Estimated by a model fitted to DFT

Crystal  Symmetry  Case  Functional  Result
MgO  -  Ge_int [+4], rock-salt  ML-estimated r2SCAN  rate-limiting migration barrier 2.1 eV
C  Fd-3m  one Re atom in place of a host C atom adjacent to a single Bi atom replacing C  ML-HSE06  pair binding energy (Bi_C(-1) + Re_C(0) → Bi_C–Re_C(-1)) 2.59 eV
4H-SiC  -  Al on Si's site next to Be on C's site  surrogate HSE06  pair binding energy for a Fermi level at mid-gap -0.28 eV
hexagonal La2O3  P-3m1  single La vacancy and C substituting for La on neighbouring sites  ML-HSE06  E_B (neutral) 4.49 eV